# Estimates from a network trained on simulations for possibly hypothetical materials

[ML-HSE06 hybrid DFT] BaPdSc2O6 (P63/mcm): predicted band gap = 3.80 eV
[ML-r2SCAN meta-GGA] Mg3La on BeTe(110): interface energy = -0.95 J/m²
[ML-r2SCAN meta-GGA] C2GaNb4 (No. 166): phonon-limited resistivity at 300 K = 32.4 μΩ cm
[ML-r2SCAN meta-GGA] Li2CuVSe2S2 (Cmm2), (001) surface: surface energy = 0.27 J/m2